Neither calculated nor measured, every value below is a machine-learned model's estimate of what the named method would find. Some random noise has been added.

In ML-estimated r2SCAN, the best-site segregation energy associated with the Fe interstitial at the Si(111) face beneath a layer of HfN (remark: an idealized interface) is about -1.46 eV.
The interface segregation energy (referenced to the dopant inside the semiconductor, negative if the best interface site attracts it) obtained with ML-estimated r2SCAN for B occupying one Si site located at the Si(001)/Co (hcp) boundary (remark: an idealized interface) is -1.38 eV.
Checked the ML-estimated r2SCAN best-site segregation energy for Bi occupying one Si site at an interface site in the amorphous Al2Hf2O7/Si(001) stack (remark: an idealized interface; a learned potential made the glass) and got -0.29 eV.
At the ML-estimated r2SCAN level, the interface segregation energy (referenced to the dopant inside the semiconductor, negative if the best interface site attracts it) for a single Be atom replacing Si at the boundary between SiGe(110) and a film of Co (remark: an idealized interface) is -1.05 eV.
The ML-estimated r2SCAN functional places the segregation energy (energy change on moving the dopant from inside the semiconductor to its most stable interface site) for B substituting for Si at the interface of Si(111) with an overlayer of Zr5Si3 (remark: an idealized interface) at -0.7 eV.
The ML-estimated r2SCAN prediction for the bulk-to-interface segregation energy of substitutional C at the plane of contact between NiGa and Ge(001) (remark: an idealized interface) is -0.1 eV.
